Surrogate-model predictions

c-AsB, Na_B–Naᵢ pair / ML-DFT-HSE06 (remark: shallow levels aren't counted) / E(0/-1) - E_VBM 0.59 eV
β-Ga₂O₃, Te_O–Y_Ga pair / surrogate DFT-HSE06 / complex binding energy ((Te_O-Y_Ga) (q = +2) formed from Te_O (q = +2) + Y_Ga (q = 0), > 0 is attractive) 0.23 eV
monoclinic HfO2 [P21/c], S on O's site next to interstitial Fe / estimated DFT-HSE06 / complex binding energy (Fermi level at the host's own trapped hole's level, > 0 is attractive) -4.91 eV
HfO₄Zr [Pc, monoclinic], Be_Hf–Nᵢ pair, compositionally ordered alloy / surrogate DFT-HSE06 / complex binding energy ((Be_Hf-Nᵢ) (q = +1) formed from Be_Hf (q = -1) + Nᵢ (q = +2), > 0 is attractive) 3.12 eV
sapphire (Al₂O₃), V_Al–Crᵢ pair / surrogate DFT-HSE06 / complex binding energy ((V_Al-Crᵢ) (q = -1) formed from V_Al (q = -3) + Crᵢ (q = +2), > 0 is attractive) 4.24 eV
w-AlN, Cl_N–Si_Al pair / ML-estimated DFT-HSE06 (remark: shallow levels aren't counted) / E(+3/+1) - E_VBM 3.44 eV
3C-SiC [F-43m], Pt on Si's site next to S on C's site / estimated DFT-HSE06 / complex binding energy ((Pt_Si-S_C) (q = +2) formed from Pt_Si (q = 0) + S_C (q = +2), > 0 is attractive) 0.63 eV
bixbyite In2O3 [Ia-3], Mo on In's site next to interstitial C / ML-DFT-HSE06 / complex binding energy (neutral defects, > 0 is attractive) 1.54 eV
diamond cubic Si, N_Si–Pd_Si pair / ML-predicted DFT-HSE06 (remark: shallow levels aren't counted) / E(0/-1) - E_VBM 0.62 eV
rhombohedral FOY [R3̄m, rhombohedral], Hf interstitial migration, +2 charge state / ML-DFT-HSE06 / migration barrier 1.97 eV
α-quartz O₂Si [P3₂21, trigonal], As interstitial migration, +3 charge state / surrogate DFT-r2SCAN / migration barrier 0.57 eV
wurtzite OZn, Cu_Zn–P_O pair / estimated DFT-HSE06 / complex binding energy (Fermi energy at mid-gap, > 0 is attractive) 0.89 eV